Compound, Symmetry, Functional, Remark, Result
hexagonal Na3As (0001) covered by cubic KCl (100), -, ML-r2SCAN+rVV10, this method failed a lab check, work of separation 0.30 J/m²
glassy Al0.61Si0.3Hf0.09O0.68N0.68, -, ML-r2SCAN+rVV10, a learned potential made the glass, density 3.83 g/cm³
CuAu (101)/ThO2 (110) interface, -, ML-r2SCAN+rVV10, this method failed a lab check, work of separation 0.93 J/m²
glassy (Al2O3)0.527(MgO)0.473, -, ML-r2SCAN+rVV10, a learned potential made the glass, Young's modulus 141 GPa
Cu3 Pd1 Ta4(0 0 1) surface, Pmm2, an ML model of the study of adsorption in HSE06+D4 (starting from r2SCAN's structures), -, adsorption energy of H by HSE06+D4 -0.81 eV
largely disordered ReZr on top of ZrO2, -, ML-r²SCAN, a learned potential made the glass, unrelaxed work of separation 4.58 J/m²
Ga5 Ir10 La6 Pt3 Si4, P-4m2, ML-r²SCAN, -, estimated band gap 0.00 eV
a-SiO2/a-HfO2 (oxide layer: 50% Ac + 50% P), -, ML-r²SCAN, a learned potential made the glass; this method failed a lab check; the HfO2 is largely crystalline, threshold shift -0.501 V